ML estimates for possibly hypothetical materials (not simulated directly).

crystal & functional & remark & energy of formation ΔE$_{f}$ [eV atom⁻¹] \\
\hline
amorphous Se$_{0.8}$Sn$_{0.2}$ & ML-r2SCAN+rVV10 & a learned potential made the glass & -0.12 \\
amorphous Al$_{0.46}$Mg$_{0.34}$Hf$_{0.2}$O$_{1.43}$ & ML-r2SCAN+rVV10 & a learned potential made the glass & -3.27 \\
amorphous Al$_{0.37}$Hf$_{0.36}$Ti$_{0.27}$O$_{x}$ & ML-r2SCAN+rVV10 & a learned potential made the glass & -3.44 \\
amorphous Cu25Nb34Ni25P16 & ML-r²SCAN & a learned potential made the glass & -0.27 \\
amorphous Al25H55N20 at 2.289 g/cm³ & ML-r2SCAN+rVV10 & a learned potential made the glass & -0.72 \\
amorphous Si44Ge38Ti18 oxide & ML-r2SCAN+rVV10 & a learned potential made the glass & -2.54 \\
amorphous Sn76Al22As2 oxide & ML-r2SCAN+rVV10 & a learned potential made the glass & -2.01 \\
amorphous Si43Sr37B20 oxynitride with 21% N & ML-r2SCAN+rVV10 & a learned potential made the glass & -2.66 \\
B$_{30}$Co$_{35}$Fe$_{35}$ glass & ML-r²SCAN & a learned potential made the glass & -0.03 \\
amorphous Mg$_{36}$Si$_{64}$ (mass density 1.981 g cm⁻³) & ML-r2SCAN+rVV10 & a learned potential made the glass & 0.16 \\
amorphous Si49Li28P23 oxide & ML-r2SCAN+rVV10 & a learned potential made the glass & -2.73 \\
amorphous Te$_{0.45}$Y$_{0.41}$B$_{0.14}$O$_{1.725}$ & ML-r2SCAN+rVV10 & a learned potential made the glass & -2.39 \\
amorphous Hf$_{0.75}$Si$_{0.25}$O$_{x}$N$_{y}$ (N/(N+O) = 0.47) & ML-r2SCAN+rVV10 & a learned potential made the glass & -2.56 \\
amorphous Ga$_{31}$Ge$_{24}$Se$_{45}$ & ML-r2SCAN+rVV10 & a learned potential made the glass & -0.34 \\
B$_{19}$Co$_{60}$Fe$_{7}$Ta$_{14}$ glass & ML-r²SCAN & a learned potential made the glass & -0.03 \\
amorphous Ge22As23Te55 & ML-r2SCAN+rVV10 & a learned potential made the glass & 0.08 \\
amorphous B40Ta24Ti22Nb14 oxide & ML-r2SCAN+rVV10 & a learned potential made the glass & -2.85 \\
amorphous N$_{0.48}$Si$_{0.3}$H$_{0.22}$ (mass density 2.060 g cm⁻³) & ML-r2SCAN+rVV10 & a learned potential made the glass & -0.86 \\
amorphous Si$_{0.81}$Ca$_{0.19}$O$_{1.81}$ & ML-r2SCAN+rVV10 & a learned potential made the glass & -3.05 \\
amorphous N52Zr28Mo20 oxide & ML-r2SCAN+rVV10 & a learned potential made the glass & -2.17 \\
amorphous Si35La34Al31 oxide & ML-r2SCAN+rVV10 & a learned potential made the glass & -3.36 \\
Fe$_{0.5}$Co$_{0.25}$B$_{0.25}$ glass & ML-r²SCAN & a learned potential made the glass & -0.01 \\
amorphous Si$_{0.56}$In$_{0.3}$Zr$_{0.14}$O$_{1.85}$ & ML-r2SCAN+rVV10 & a learned potential made the glass & -2.70 \\
amorphous S$_{19}$Sb$_{43}$Se$_{20}$Te$_{18}$ & ML-r2SCAN+rVV10 & a learned potential made the glass & -0.12 \\